Estimates from a network trained on simulations for possibly hypothetical materials (not first-principles results):

| formula | space group | case | method | remark | result |
|---|---|---|---|---|---|
| As2SiZn | I-42d | Al_{Si} | ML-r2SCAN with HSE06 band edges | further charges may be stable | charge-state transition level (0/-) referenced to the VBM 0.03 eV |
| S7SeZr4 | P3m1 | interstitial selenium (Se_{i}) diffusion, ion charge: 1, path: the easiest | ML-HSE06 on a learned potential's paths | - | migration barrier 0.88 eV |
| Fm-3m LaH2(111) on Fm-3m Cu(100), fit 4 | - | - | ML-r2SCAN+rVV10 | this method failed a lab check | interface separation energy 2.00 J m⁻² |
| Ag2AlGaSe2Te2 | Pnma | - | ML-r2SCAN+rVV10 | without LO-TO splitting | highest optical phonon frequency at Γ 360 cm-1 |
| intermetallic Sc4Ga3Sn | Imm2 | - | ML-r²SCAN | - | shear elastic modulus 51 GPa |
| Mn2FeCo3Pt3 | F-43m | - | ML-r²SCAN | - | heat of formation -0.30 eV atom⁻¹ |
| Cu4FeIr3 | I4/mmm | neutral Ir vacancy, Ir-rich | ML-r²SCAN | - | formation enthalpy 1.06 eV |
| intermetallic Y2Ir2Ga3 | C2/m | - | ML-r²SCAN | - | plasma frequency 3.98 eV |
| Ca11Y2Hf3Sc6Sb2Te26 | C2/m | - | ML-r2SCAN+rVV10 | - | valence-band hole effective mass 0.75 mₑ |
| LaPtP | P21/c | - | ML-r²SCAN | - | electron-phonon resistivity at 300 K 91 μΩ·cm |
| amorphous Si62Ti24B14 oxide | - | - | ML-r2SCAN with HSE06's shift | a learned potential made the glass; this method failed a lab check | predicted Tauc band gap 4.91 eV |
| CaxPb1−xHfO3 (x = 0.5)/LaScO3 heterojunction on KTa0.25Nb0.75O3(001) | - | - | an ML model of a dielectric-dependent hybrid + spin-orbit coupling | this method failed a lab check | VBO (Ca0.5Pb0.5HfO3 relative to LaScO3) 1.04 eV |
| Sr13Y6F43 | R3 | - | ML-r²SCAN | - | predicted bandgap energy 0.30 eV |
| nickel platinum telluride (NiPt2Te2) | Ibam | (100) slab | ML-RPBE | - | H adsorption energy (RPBE) 0.06 eV |
| Cu(110)/single-layer BiOBr junction | - | - | ML-r2SCAN+rVV10 | - | Wad (unrelaxed) 0.55 J m⁻² |
| ZnHfO3 | Pc | V on Hf's site | ML-HSE | further charges may be stable | charge-state transition level (0/-) referenced to the VBM 2.72 eV |
| intermetallic Ba2AlCu | R3m | - | ML-r²SCAN | - | electron-phonon resistivity at 300 K 60 μΩ·cm |
| scandium aluminum oxide (Sc3AlO6) | R-3 | neutral V_{Sc}, Sc-rich | ML-r²SCAN | - | formation enthalpy 13.90 eV |
| barium zirconium sulfide (Ba6ZrS8) | Fm-3m | - | ML-GW (G₀W₀@r2SCAN) | - | predicted bandgap energy 3.79 eV |
| Ba3Bi2CaGe2O11 | Immm | - | ML-r²SCAN | - | static dielectric constant ε0 36.2 |
| amorphous TiNbWOx (Ti:Nb:W = 63:29:8) | - | - | ML-r2SCAN with HSE06's shift | a learned potential made the glass; this method failed a lab check | predicted Tauc band gap 4.01 eV |
| P-3m1 Hf2N2S(0001)/F-43m SiC(110) stack, coincidence cell 3 | - | - | ML-r2SCAN+rVV10 with HSE06 band edges | - | VBO (Hf2N2S relative to SiC) 0.15 eV |
| potassium zinc telluride (K2ZnTe2) | P42/mcm | - | ML-r2SCAN+rVV10 | - | incompressibility 21.1 GPa |
| amorphous SiO2/HfO2 with an oxide layer of 50% Ac and 50% Pm | - | - | ML-r²SCAN | a learned potential made the glass; this method failed a lab check; the HfO2 is largely crystalline | ΔVT -0.585 V |
| Si1−xSnx (x = 0.125)/Si1−xGex (x = 0.84375) heterojunction on InP(110) | - | - | ML-HSE06 + spin-orbit coupling | this method failed a lab check | VBO (Si0.875Sn0.125 relative to Si0.15625Ge0.84375) -0.32 eV |
| lanthanum fluoride (LaF3) | Pnma | V_{F} | ML-DD-RSH-CAM | further charges may be stable | charge-state transition level (0/-) referenced to the VBM 9.33 eV |
| Ca3Si5SnTi2Y | Amm2 | neutral V_{Sn}, Sn-rich | ML-r²SCAN | - | formation enthalpy 1.80 eV |
| Er12MnSe7N4 | P-3m1 | - | ML-r²SCAN | - | electron-phonon resistivity at 300 K 91 μΩ·cm |
| B2CoO6Si | R-3 | - | ML-r2SCAN+U and HSE06 | - | static dielectric constant ε0 8.1 |
| magnesium zinc beryllium sulfide (MgZnBeS3) | P21 | - | ML-r2SCAN+rVV10 | - | incompressibility 77 GPa |
| intermetallic Ti4MnAlMo2 | P4mm | - | ML-r²SCAN | - | shear elastic modulus 53 GPa |
| La6Al2C | Fm-3m | - | ML-r²SCAN | - | incompressibility 42.2 GPa |